A fitted model's guesses for materials that may not exist (not calculations):

With ML-DFT-r2SCAN, we obtain for NiPd2Zn3 (No. 123) a Fermi-level DOS including spin-orbit effects of 0.288 per eV per atom. Calculations on K2NaGaSb2 (No. 72) with ML-r2SCAN+rVV10 shifted to the HSE06 gap yield a refractive index in the long-wavelength limit of 2.86. With ML-DFT-r2SCAN, we obtain for Ba2AlTeO6 (No. 166) an energy separation ΔE to the next valence band of 1.691 eV. With ML-DFT-r2SCAN, we obtain for Sr3Zn3Sb (No. 176) a plasma frequency along the direction where it is highest of 4.28 eV.